Surrogate-model predictions for possibly hypothetical materials (not simulated directly)

ML-DFT (r2SCAN) run on V5FeMo6W8 (P4/mmm) finished: bulk modulus = 267 GPa
ML-DFT (r2SCAN) run on largely disordered MnV on a-HfO2 (remark: a learned potential made the glass; this method failed a lab check) finished: effective work function = 3.91 eV
ML-r2SCAN on a learned potential's paths run on As1 Be2 Ge2 P3 (C2, No. 5), migration of the Be interstitial, ion charge: 2, path: the easiest finished: migration barrier = 0.50 eV
ML-DFT (r2SCAN) run on H3 Sb3 Y4 (I-43d, No. 220) finished: formation energy = -1.06 eV/atom